Estimates from a network trained on simulations for known or invented materials (not first-principles results):

Calculations on the (311) surface of Ba2TiGeO6 (Fm-3m) with ML-r2SCAN meta-GGA yield an ionization energy of 5.5 eV.